1. Cu2PdBr6 (#148): ML-r2SCAN+rVV10 valence-band hole effective mass 3 m_0
2. Li2GaBO4 (#82), neutral O monovacancy, oxygen-rich environment: ML-r²SCAN formation energy E_f 5.2 eV
3. Cu(100) contact to monolayer PdS2: ML-r2SCAN+rVV10 with HSE06 band edges (remark: this method failed a lab check) electron injection barrier 0.6 eV
4. PdW7 (P4/mmm), (312) surface: ML-r²SCAN WF 4.4 eV
5. Rh2CuGa (#225): ML-r²SCAN shear modulus of elasticity 78 GPa
6. TiIn6Ge2O9 (#225): ML-r²SCAN effective mass of electrons 0.5 m_0
7. C12H12AgN3O3S (#2): ML-HSE06 ion-clamped dielectric constant 3.0
8. SrGa5Sb3 (#215): ML-r2SCAN+rVV10 predicted bandgap 0.0 eV
9. monolayer HfSe2 on ZrTe2: ML-r2SCAN+rVV10 with HSE06 band edges (remark: this method failed a lab check) electron injection barrier 0.3 eV
10. Cr2Ni9Zn (#123): ML-r²SCAN free-carrier plasma frequency 3.0 eV
11. FrCr5S8(22-3) (#12), from the bulk band edges: ML-r²SCAN ionisation energy 5.1 eV
12. AlHTe (#5): ML-r2SCAN+rVV10 valence-band hole effective mass 0.9 m_0
13. α-chromium metal, dilute limit of Hf doping: ML-r²SCAN impurity solution energy relative to its pure element 1.4 eV
14. Hf2ZrC2 (#166): ML-r²SCAN direction-averaged coefficient of linear thermal expansion (CLTE) at room temperature 5 ×10⁻⁶ K⁻¹
15. K2Ba8TiN2O17(201) (#114): an ML model of the study of adsorption in HSE06 (starting from r2SCAN's structures) NH3 adsorption energy (HSE06) -1.1 eV
16. NbVO5 (#84): ML-DD-r2SCANH with spin-orbit coupling predicted bandgap 3.8 eV
17. Sr3Fe3SbSn2O14 (#150): ML-r2SCAN+U effective mass of electrons 2.2 m_0
18. amorphous Si0.21As0.21Te0.58: ML-r2SCAN+D3 (remark: a learned potential made the glass) predicted electronic gap not counting tail states 1.2 eV
19. Gd4W4SiO20(110) (#136): ML-r²SCAN ionisation energy 7.2 eV
20. TaSi2(10−11) covered by Nb(110): ML-r2SCAN+rVV10 (remark: this method failed a lab check) reversible work per unit area to separate the interface into two free surfaces 4.1 J/m2
21. MgS0.25Se0.625Te0.125/MgSe on InP(001): ML-HSE06 + spin-orbit coupling (remark: this method failed a lab check) conduction band offset ΔE_c (positive if lower in MgS0.25Se0.625Te0.125) 0.0 eV
22. Rb2Zn2Cd2In8Te8S9(201) (#81): ML-r2SCAN+rVV10 specific surface energy 0.5 J/m2
23. amorphous W0.31Zn0.31Mg0.25Ga0.13O1.685: ML-r2SCAN+rVV10 (remark: a learned potential made the glass) Young modulus 69 GPa
24. ZnS0.25Se0.75/In0.3125Ga0.6875As0.625P0.375 heterojunction on Ge(001): ML-HSE06 + spin-orbit coupling (remark: this method failed a lab check) conduction band offset ΔE_c (positive if lower in ZnS0.25Se0.75) -0.2 eV
25. Ag2MnSnS4 (#82): ML-r2SCANh (remark: without LO-TO splitting) highest-frequency Γ mode without LO–TO splitting 342 cm-1
26. Sr3SnI2 (C2/c): ML-r2SCAN+rVV10 Tr(κ_L)/3 of the isotopically pure material at room temperature (BTE, r2SCAN functional) 0.7 W/m·K
27. monolayer h-BN on Ni(111): ML-r2SCAN+rVV10 unrelaxed W_sep 0.8 J/m2
28. AuGa2 on Si(001), with segregated P: ML-r²SCAN energy per unit interface area 0.7 J/m2
29. ordered inverse spinel zinc orthostannate (#91), interstitial Zn, optimal growth conditions for forming the defect: ML-r2SCAN with HSE06 band edges (remark: further charges may be stable) formation energy with the Fermi level at midgap -0.2 eV
30. amorphous Ta58Ni42 oxide: ML-r2SCAN+rVV10 (remark: a learned potential made the glass) energy of formation -2.7 eV/atom
31. Y5Cr6P4C(010) (#2): ML-r2SCAN+rVV10 WF 3.3 eV
32. MnAu2Zn(110) (#123): ML-r²SCAN specific surface energy 1.1 J/m2